# Values estimated by a neural network for possibly hypothetical materials (not first-principles results)

## Ru2TeO4 in P4122
ML-r2SCAN results
high-frequency dielectric constant ε∞: 13.1